calcium platinum gallium germanide (CaPt2GaGe) (P4/nmm, tetragonal)
functional: ML-r2SCAN meta-GGA
unscreened Drude plasma energy: 4.84 eV

ScNb4Fe5 intermetallic (P4/mmm, tetragonal)
functional: ML-r2SCAN meta-GGA
unscreened Drude plasma energy: 3.47 eV

KAg3Zn2 intermetallic (Cmcm, orthorhombic)
functional: ML-r2SCAN meta-GGA
unscreened Drude plasma energy: 4.44 eV

La3Au2Ni9 intermetallic (Immm, orthorhombic)
functional: ML-r2SCAN meta-GGA
unscreened Drude plasma energy: 2.54 eV

Ti8Tl2V4S21 (F-43m)
functional: ML-r2SCAN meta-GGA
unscreened Drude plasma energy: 0.93 eV

Sr2Pt7RhP3 (I-4m2)
functional: ML-r2SCAN meta-GGA
unscreened Drude plasma energy: 2.70 eV

NbAg3Pb3Au6Se14 (P4/mmm, tetragonal)
functional: ML-r2SCAN+rVV10
unscreened Drude plasma energy: 2.38 eV

palladium bismuth lanthanum arsenide (Pd7Bi2LaAs2) (I4/mmm, tetragonal)
functional: ML-r2SCAN meta-GGA
unscreened Drude plasma energy: 4.25 eV